ML-HSE06 gives NaHoS2 in No. 166 an electronic permittivity of 4.66.
ML-r2SCAN gives Sr2Mg21In4Pt2 in No. 71 a formation energy of -0.27 eV/atom.
ML-r2SCAN+rVV10 predicts that amorphous Fe68Ge32 oxynitride with 50% N (remark: a learned potential made the glass) has a formation energy of -0.98 eV/atom.
ML-r2SCAN predicts that the (215) surface of TiVFe4Co5Ag2 in P4/mmm has a work function of 4.45 eV.
ML-r2SCAN+rVV10 predicts that Cmcm VB(010) on P6222 TaGe2(0001) (remark: this method failed a lab check) has a work of separation of 4.74 J/m².
ML-r2SCAN predicts that Ca2Ni3Pt in No. 166 has a predicted band gap of 0.00 eV.
ML-r2SCAN gives melt-quenched amorphous S0.43Te0.29As0.28 (remark: a learned potential made the glass) a static dielectric constant of 15.2.
ML-r2SCAN, quasi-harmonic to first order gives Mn2CuZn6 in No. 191 a mean linear thermal expansion at 300 K by r2SCAN of 19.2 10⁻⁶/K.